Task: estimate the ML-HSE06 with spin–orbit coupling result for the junction between GaAs and CdMgS (Cd fraction 0.0625), pseudomorphic on In₀.₆₈₇₅Ga₀.₃₁₂₅As(001) (remark: this method failed a lab check).
Answer: valence band discontinuity ΔEv (positive if higher in GaAs) 2.26 eV

Task: estimate the ML-HSE06 with spin–orbit coupling result for the junction between In₀.₆₈₇₅Al₀.₀₆₂₅Ga₀.₂₅As and Al₀.₆₂₅Ga₀.₃₇₅As₀.₅Sb₀.₅, pseudomorphic on GaAs(001) (remark: this method failed a lab check).
Answer: valence band discontinuity ΔEv (positive if higher in In₀.₆₈₇₅Al₀.₀₆₂₅Ga₀.₂₅As) -0.18 eV

Q: What does ML-HSE06 with spin–orbit coupling give for the junction between Al₀.₇₅Ga₀.₂₅P₀.₈₁₂₅Sb₀.₁₈₇₅ and SiSn (Sn fraction 0.03125), pseudomorphic on AlAs₀.₈₇₅Sb₀.₁₂₅(001) (remark: this method failed a lab check)?
A: The valence band discontinuity ΔEv (positive if higher in Al₀.₇₅Ga₀.₂₅P₀.₈₁₂₅Sb₀.₁₈₇₅) is -0.29 eV.

Task: estimate the ML-HSE06 with spin–orbit coupling result for the junction between AlAsSb (Sb fraction 0.1875) and In₀.₀₆₂₅Al₀.₃₁₂₅Ga₀.₆₂₅As, pseudomorphic on GaAs(001) (remark: this method failed a lab check).
Answer: valence band discontinuity ΔEv (positive if higher in AlAs₀.₈₁₂₅Sb₀.₁₈₇₅) -0.03 eV

Task: estimate the ML-HSE06 with spin–orbit coupling result for In0.25Ga0.75As0.1875Sb0.8125/InSb on GaSb(001) (remark: this method failed a lab check).
Answer: valence band discontinuity ΔEv (positive if higher in In₀.₂₅Ga₀.₇₅As₀.₁₈₇₅Sb₀.₈₁₂₅) -0.35 eV

Task: estimate the ML-HSE06 with spin–orbit coupling result for the junction between In₀.₇₅Ga₀.₂₅As₀.₄₃₇₅P₀.₅₆₂₅ and InP, pseudomorphic on GaAs(001) (remark: this method failed a lab check).
Answer: valence band discontinuity ΔEv (positive if higher in In₀.₇₅Ga₀.₂₅As₀.₄₃₇₅P₀.₅₆₂₅) 0.23 eV

Task: estimate the ML-HSE06 with spin–orbit coupling result for the junction between GaSb and In₀.₁₂₅Al₀.₅Ga₀.₃₇₅Sb, pseudomorphic on GaSb(001) (remark: this method failed a lab check).
Answer: valence band discontinuity ΔEv (positive if higher in GaSb) 0.17 eV

Task: estimate the ML-HSE06 with spin–orbit coupling result for the junction between AlAs and In₀.₅Al₀.₅As₀.₆₂₅Sb₀.₃₇₅, pseudomorphic on GaSb(001) (remark: this method failed a lab check).
Answer: valence band discontinuity ΔEv (positive if higher in AlAs) -0.29 eV

Task: estimate the ML-HSE06 with spin–orbit coupling result for the junction between In₀.₉₃₇₅Ga₀.₀₆₂₅As₀.₈₇₅Sb₀.₁₂₅ and In₀.₃₁₂₅Al₀.₆₈₇₅As₀.₆₈₇₅Sb₀.₃₁₂₅, pseudomorphic on GaSb(001) (remark: this method failed a lab check).
Answer: valence band discontinuity ΔEv (positive if higher in In₀.₉₃₇₅Ga₀.₀₆₂₅As₀.₈₇₅Sb₀.₁₂₅) 0.05 eV

Task: estimate the ML-HSE06 with spin–orbit coupling result for GaAs0.75Sb0.25/In0.25Ga0.75As0.875Sb0.125 on InP(001) (remark: this method failed a lab check).
Answer: valence band discontinuity ΔEv (positive if higher in GaAs₀.₇₅Sb₀.₂₅) 0.13 eV

Task: estimate the ML-HSE06 with spin–orbit coupling result for the junction between ZnCdSe (Zn fraction 0.1875) and Al₀.₉₃₇₅Ga₀.₀₆₂₅As₀.₂₅Sb₀.₇₅, pseudomorphic on InAs(001) (remark: this method failed a lab check).
Answer: valence band discontinuity ΔEv (positive if higher in Zn₀.₁₈₇₅Cd₀.₈₁₂₅Se) -1.06 eV

Task: estimate the ML-HSE06 with spin–orbit coupling result for the junction between AlGaSb (Al fraction 0.875) and InAlAs (In fraction 0.5), pseudomorphic on GaSb(001) (remark: this method failed a lab check).
Answer: valence band discontinuity ΔEv (positive if higher in Al₀.₈₇₅Ga₀.₁₂₅Sb) 0.36 eV

Q: What does ML-HSE06 with spin–orbit coupling give for the junction between In₀.₆₂₅Ga₀.₃₇₅As₀.₀₆₂₅P₀.₉₃₇₅ and InAlP (In fraction 0.6875), pseudomorphic on InAs(001) (remark: this method failed a lab check)?
A: The valence band discontinuity ΔEv (positive if higher in In₀.₆₂₅Ga₀.₃₇₅As₀.₀₆₂₅P₀.₉₃₇₅) is 0.21 eV.

Q: What does ML-HSE06 with spin–orbit coupling give for the junction between InGaAs (In fraction 0.1875) and GaAsSb (Sb fraction 0.5), pseudomorphic on GaAs(110) (remark: this method failed a lab check)?
A: The valence band discontinuity ΔEv (positive if higher in In₀.₁₈₇₅Ga₀.₈₁₂₅As) is -0.56 eV.

Q: What does ML-HSE06 with spin–orbit coupling give for In0.6875Ga0.3125As/InAs on GaAs0.375Sb0.625(110) (remark: this method failed a lab check)?
A: The valence band discontinuity ΔEv (positive if higher in In₀.₆₈₇₅Ga₀.₃₁₂₅As) is -0.12 eV.

Q: What does ML-HSE06 with spin–orbit coupling give for GaAs/In0.875Ga0.125P on InP(001) (remark: this method failed a lab check)?
A: The valence band discontinuity ΔEv (positive if higher in GaAs) is 0.56 eV.

Q: What does ML-HSE06 with spin–orbit coupling give for the junction between In₀.₁₈₇₅Al₀.₁₈₇₅Ga₀.₆₂₅P and GaAsP (P fraction 0.5625), pseudomorphic on GaAs(001) (remark: this method failed a lab check)?
A: The valence band discontinuity ΔEv (positive if higher in In₀.₁₈₇₅Al₀.₁₈₇₅Ga₀.₆₂₅P) is -0.31 eV.

Task: estimate the ML-HSE06 with spin–orbit coupling result for the junction between MgTe and InSb, pseudomorphic on GaSb(110) (remark: this method failed a lab check).
Answer: valence band discontinuity ΔEv (positive if higher in MgTe) -1.71 eV

Task: estimate the ML-HSE06 with spin–orbit coupling result for In0.375Ga0.625As/In0.5Al0.5P on In0.25Al0.75As(001) (remark: this method failed a lab check).
Answer: valence band discontinuity ΔEv (positive if higher in In₀.₃₇₅Ga₀.₆₂₅As) 0.72 eV

Q: What does ML-HSE06 with spin–orbit coupling give for the junction between In₀.₁₂₅Al₀.₁₂₅Ga₀.₇₅As and InAlAs (In fraction 0.6875), pseudomorphic on In₀.₈₇₅Al₀.₁₂₅As(001) (remark: this method failed a lab check)?
A: The valence band discontinuity ΔEv (positive if higher in In₀.₁₂₅Al₀.₁₂₅Ga₀.₇₅As) is 0.31 eV.

Q: What does ML-HSE06 with spin–orbit coupling give for Si0.5625Ge0.4375/Si0.6875Ge0.3125 on Si(001) (remark: this method failed a lab check)?
A: The valence band discontinuity ΔEv (positive if higher in Si₀.₅₆₂₅Ge₀.₄₃₇₅) is 0.13 eV.

Task: estimate the ML-HSE06 with spin–orbit coupling result for the junction between GaAsSb (Sb fraction 0.8125) and InAlAs (In fraction 0.9375), pseudomorphic on In₀.₄₈Ga₀.₅₂As(001) (remark: this method failed a lab check).
Answer: valence band discontinuity ΔEv (positive if higher in GaAs₀.₁₈₇₅Sb₀.₈₁₂₅) 0.60 eV

Task: estimate the ML-HSE06 with spin–orbit coupling result for the junction between AlGaP (Al fraction 0.125) and In₀.₁₂₅Al₀.₁₂₅Ga₀.₇₅P, pseudomorphic on In₀.₁₈₇₅Ga₀.₈₁₂₅P(001) (remark: this method failed a lab check).
Answer: valence band discontinuity ΔEv (positive if higher in Al₀.₁₂₅Ga₀.₈₇₅P) 0.04 eV

Q: What does ML-HSE06 with spin–orbit coupling give for the junction between ZnCdSe (Zn fraction 0.6875) and ZnCdSe (Zn fraction 0.5), pseudomorphic on Zn₀.₈₇₅Cd₀.₁₂₅Se(001) (remark: this method failed a lab check)?
A: The valence band discontinuity ΔEv (positive if higher in Zn₀.₆₈₇₅Cd₀.₃₁₂₅Se) is -0.03 eV.